Formula, Theory, Remark, Electron tunneling barrier [eV]
amorphous Ga0.9Si0.1O1.33N0.15 on GaN, ML-r2SCAN with hybrid band edges, a learned potential made the glass; this method failed a lab check, 0.62
amorphous Hf0.6Y0.4O1.8 on 4H-SiC, ML-r2SCAN with hybrid band edges, a learned potential made the glass; this method failed a lab check, 0.59
a-La0.7Hf0.3O1.65/3C-SiC interface, ML-r2SCAN with hybrid band edges, a learned potential made the glass; this method failed a lab check, 2.92
amorphous La0.9Hf0.1O1.5 on 4H-SiC, ML-r2SCAN with hybrid band edges, a learned potential made the glass; this method failed a lab check, 0.16
a-Ga2Mg2O5/4H-SiC interface, ML-r2SCAN with hybrid band edges, a learned potential made the glass; this method failed a lab check, -0.59
amorphous Ti0.8Sc0.2O1.9 on 4H-SiC, ML-r2SCAN with hybrid band edges, a learned potential made the glass; this method failed a lab check, -0.36
a-Lu0.8In0.2O1.8N0.2/gallium nitride interface, ML-r2SCAN with hybrid band edges, a learned potential made the glass; this method failed a lab check, 0.52
a-Hf0.7Al0.3O1.85/indium phosphide interface, ML-r2SCAN with hybrid band edges, a learned potential made the glass; this method failed a lab check, 2.80
amorphous Lu0.6Hf0.4O1.24N0.31 on GaN, ML-r2SCAN with hybrid band edges, a learned potential made the glass; this method failed a lab check, 1.30
a-Hf0.6Sc0.4O1.8/4H-SiC interface, ML-r2SCAN with hybrid band edges, a learned potential made the glass; this method failed a lab check, 0.77
amorphous Lu0.7Zr0.3O1.65 on 4H-SiC, ML-r2SCAN with hybrid band edges, a learned potential made the glass; this method failed a lab check, 0.30
a-BeZrO3/SiGe interface, ML-r2SCAN with hybrid band edges, a learned potential made the glass; this method failed a lab check, 2.01
a-Zr0.6Nb0.4O2.2/InGaAs2 interface, ML-r2SCAN with hybrid band edges, a learned potential made the glass; this method failed a lab check, 1.80
a-Zr0.9Sc0.1O1.95/4H-SiC interface, ML-r2SCAN with hybrid band edges, a learned potential made the glass; this method failed a lab check, 0.32
a-Lu0.6P0.4O1.9/gallium nitride interface, ML-r2SCAN with hybrid band edges, a learned potential made the glass; this method failed a lab check, 3.14
a-MgTiO3/AlGaAs2 interface, ML-r2SCAN with hybrid band edges, a learned potential made the glass; this method failed a lab check, 0.42
a-Pr2Zr2O7/gallium nitride interface, ML-r2SCAN with hybrid band edges, a learned potential made the glass; this method failed a lab check; 4f levels left out, 1.57
a-Nb2Si2O9/single-layer tungsten diselenide interface, ML-r2SCAN with hybrid band edges, a learned potential made the glass; this method failed a lab check, -0.03
a-Si0.6Sc0.4O1.8/4H-SiC interface, ML-r2SCAN with hybrid band edges, a learned potential made the glass; this method failed a lab check, 2.05
a-Si0.9Al0.1O1.19N0.51/single-layer molybdenum disulfide interface, ML-r2SCAN with hybrid band edges, a learned potential made the glass; this method failed a lab check, 2.66
a-Al0.5Hf0.5O1.27N0.32/single-layer molybdenum disulfide interface, ML-r2SCAN with hybrid band edges, a learned potential made the glass; this method failed a lab check, 2.08
a-Dy0.7Fe0.3O0.91N0.39/Si3Ge interface, ML-r2SCAN with hybrid band edges, a learned potential made the glass; this method failed a lab check; 4f levels left out, 1.28
a-Ca2Tm2O5/gallium nitride interface, ML-r2SCAN with hybrid band edges, a learned potential made the glass; this method failed a lab check; 4f levels left out, 1.29
a-Si0.5Ta0.5O1.93N0.21/gallium nitride interface, ML-r2SCAN with hybrid band edges, a learned potential made the glass; this method failed a lab check, 1.71
a-TaO1.82N0.45/gallium nitride interface, ML-r2SCAN with hybrid band edges, a learned potential made the glass; this method failed a lab check, 0.81
amorphous ScTaO4 on InGaP2, ML-r2SCAN with hybrid band edges, a learned potential made the glass; this method failed a lab check, 1.59
a-Ge0.7Nb0.3O2.15/gallium arsenide interface, ML-r2SCAN with hybrid band edges, a learned potential made the glass; this method failed a lab check, 1.08
amorphous Be2Ho2O5 on 4H-SiC, ML-r2SCAN with hybrid band edges, a learned potential made the glass; this method failed a lab check; 4f levels left out, 0.77
a-Dy0.8Al0.2O1.5/gallium nitride interface, ML-r2SCAN with hybrid band edges, a learned potential made the glass; this method failed a lab check; 4f levels left out, 1.53
a-Al0.7Zr0.3O1.65/4H-SiC interface, ML-r2SCAN with hybrid band edges, a learned potential made the glass; this method failed a lab check, 0.99
a-Pr0.5Ti0.5S1.27N0.32/single-layer tungsten disulfide interface, ML-r2SCAN with hybrid band edges, a learned potential made the glass; this method failed a lab check; 4f levels left out, 1.01
amorphous Mg0.6Hf0.4O1.4 on GaN, ML-r2SCAN with hybrid band edges, a learned potential made the glass; this method failed a lab check, 1.58